Machine-learning estimates for materials that may not exist.

| Formula | Space group | Method | Mean electron effective mass [electron masses] |
|---|---|---|---|
| Rb2ZrSi2O7 | P21/m | ML-DFT-r2SCAN | 1.36 |
| Rb6TeO6 | #148 | ML-DFT-r2SCAN | 0.45 |
| Na2MgSnS4 | #82 | ML-DFT-r2SCAN | 0.42 |
| BiPdP2S6 | P-31c | ML-r2SCAN+rVV10 | 2.40 |
| La3Si2As3O16 | #5 | ML-DFT-r2SCAN | 0.66 |
| Ga2GeO5 | #160 | ML-r2SCAN+U | 0.29 |
| PbGaIO6 | #149 | ML-DFT-r2SCAN | 0.55 |
| BaTa4Cr4PbO17 | #4 | ML-r2SCAN+U | 3.2 |
| ThNbSiBiPb2O10 | #2 | ML-DFT-r2SCAN | 1.10 |
| Cs2TlHo3Br12 | #12 | ML-r2SCAN+U | 2.23 |
| K2RbSiF7 | #65 | ML-DFT-r2SCAN | 0.57 |
| Hg2Ta2O7 pyrochlore | - | ML-DFT-r2SCAN | 0.273 |
| Tl2ThTe3 | P-4m2 | ML-r2SCAN+rVV10 | 0.87 |
| BaCa2As4 | R3 | ML-r2SCAN+rVV10 | 0.63 |
| AgPtF7 | #62 | ML-DFT-r2SCAN | 2.9 |
| C26H34Cl2N2 | #2 | ML-r2SCAN+rVV10 | 6.0 |